| formula | functional | remark | work of separation [J/m²] |
|---|---|---|---|
| Tl(0001) on Ta-ended Ta2N(10−11) (ε-Fe2N structure) | ML-r2SCAN+rVV10 | this method failed a lab check | 2.44 |